Ga5Ni6O in Cmmm by ML-DFT (r2SCAN) -> estimated energy gap 0.0 eV
cubic beryllium selenide (110) deposited on monoclinic magnesium metavanadate (10-1) by ML-r²SCAN+rVV10 with HSE06 band edges -> valence band lineup (BeSe measured from MgV2O6) 2.8 eV
crystalline TiWC2/amorphous silica interface by ML-DFT (r2SCAN) (remark: a learned potential made the glass; this method failed a lab check) -> metal gate effective work function 4.1 eV
crystalline TiWC2 on amorphous HfSiO4 with 2 O/nm² between them by ML-DFT (r2SCAN) (remark: a learned potential made the glass) -> W_sep (unrelaxed) 1.8 J/m^2
bismuth orthosilicate in Pc by ML-DFT (r2SCAN) -> static ε_r 21
amorphous Li2O-doped SiO2 (3.6 mol% Li2O) by ML-r²SCAN+rVV10 (remark: a learned potential made the glass) -> density 2.2 g cm⁻³
amorphous Al2O3/Sc2O3-doped SiO2 (15.9 mol% Al2O3 and 6.1 mol% Sc2O3) by ML-DFT (r2SCAN) (remark: a learned potential made the glass) -> estimated energy gap including band tails 4.4 eV
lutetium manganese nitride (Lu9Mn3N2) in P-3m1, V_N^{0}, at the N-rich extreme by ML-DFT (r2SCAN) -> defect formation energy 4.1 eV